These calculated values have been blurred a little, so none is exact.

In this work, the ε(-4/-1) − Ev for C_Al–Ga_Al in sapphire (Al2O3) (remark: C_Al–Ga_Al(-1) has rearranged away from the named sites; C_Al–Ga_Al(-4) has rearranged away from the named sites; the host may rearrange around C_Al–Ga_Al(-4); C_Al–Ga_Al(-4) may not be converged) at the approximate r2SCAN level is about 4.50 eV.
The entry for the S_Ge defect in diamond-cubic Ge (Fd-3m, No. 227) records the approximate r2SCAN ε(+1/+2) − Ev as about -0.17 eV.
The ε(+4/+6) − Ev for Li_Ga–S_O in beta-Ga2O3 (C2/m, No. 12) (remark: Li_Ga–S_O(+6) may not be converged; Li_Ga–S_O(+4) has rearranged away from the named sites), according to approximate HSE06, is 0.57 eV.
For Al_Ga–V_Ga in beta-Ga2O3 (C2/m, No. 12) (remark: the host may rearrange around Al_Ga–v_Ga(-2); Al_Ga–v_Ga can rearrange into a lower defect), the approximate PBE0 ε(-2/-1) − Ev is 2.4 eV.
At the approximate r2SCAN level, the ε(-1/+1) − Ev for Cl_O–La_Al in alpha-Al2O3 (R-3c, No. 167) (remark: Cl_O–La_Al(-1) has rearranged away from the named sites; the host may rearrange around Cl_O–La_Al(-1)) is about 7.1 eV.
The ε(-4/-2) − Ev obtained with approximate PBE0 for Ge_Al–N_i in wurtzite AlN (remark: the host may rearrange around Ge_Al–N_i(-4); Ge_Al–N_i(-4) may not be converged) is 5.60 eV.
Checked the approximate r2SCAN ε(-3/-1) − Ev for C on O's site next to interstitial H in monoclinic ZrO2 (P21/c) and got 4.39 eV.
Our approximate r2SCAN estimate of the acceptor ionization energy (-1/0) for C_Si–P_Si in β-Si3N4 (P6_3/m, No. 176) is 3.25 eV.
The entry for Si_Hf–O_i in monoclinic HfO2 (P2_1/c, No. 14) (remark: some electrons of Si_Hf–O_i(-4) may be the host's own; Si_Hf–O_i(-4) may not be converged) records the approximate r2SCAN ε(-4/-2) − Ev as 4.7 eV.
Modelling H_i–H_i in A-type La2O3 with approximate PBE0, one finds that the ε(-2/0) − Ev is 3.82 eV.
For the N_i defect in monoclinic HfO2 (remark: N_i can rearrange into a lower defect), the approximate r2SCAN acceptor ionization energy (-1/0) is 1.5 eV.
Result for Mg on Si's site next to interstitial K in α-quartz SiO2 (P3221), approximate HSE06 level, acceptor ionization energy (-1/0): about 3.08 eV.
In approximate HSE06, the ε(-1/+1) − Ev associated with the H_i defect in monoclinic HfO2 (P2_1/c, No. 14) is about 4.0 eV.
The ε(0/+1) − Ev that approximate HSE06 assigns to Ga_Si–C_i in diamond cubic Si (Fd-3m, No. 227) (remark: the host may rearrange around Ga_Si–C_i(+1)) is 0.52 eV.
With exchange and correlation described by approximate r2SCAN, the acceptor ionization energy (-1/0) for B_Ga–F_i in hexagonal GaN (remark: B_Ga–F_i can rearrange into a lower defect) is about 1.16 eV.
The approximate HSE06 acceptor ionization energy (-1/0) for Sn_Si–V_Si in diamond cubic Si (Fd-3m, No. 227) is about 0.77 eV.
